Machine-learning estimates, not calculations

Lu replacing Hf next to an interstitial vanadium atom in o-HfO2 (space group Pca2_1) was studied in ML-estimated HSE, where its binding energy (positive if they attract) (Lu_Hf(0) + vanadium_i(+3) → Lu_Hf–vanadium_i(+3)) equals 0.4 eV.